1. Hf15MnSi16 (Cm): ML-r2SCAN meta-GGA spin polarization ratio at the Fermi energy (absolute value) 0.6 %
2. monoclinic V₅Co₂ (C2/m): ML-r2SCAN meta-GGA spin polarization ratio at the Fermi energy (absolute value) 6.7 %
3. VZn11In3Ir3Pd3 (Pm): ML-r2SCAN+rVV10 spin polarization ratio at the Fermi energy (absolute value) 0.6 %
4. hexagonal Al₃Co₅Dy₄ (P6̄m2): ML-r2SCAN meta-GGA (remark: 4f moments left out) spin polarization ratio at the Fermi energy (absolute value) 0.0 %